The (11-20) surface of Zr15V2W31O128 (zirconium vanadium tungsten oxide) [R3] was studied in ML-r²SCAN, where its position of filled surface states above the valence band edge equals 0.72 eV.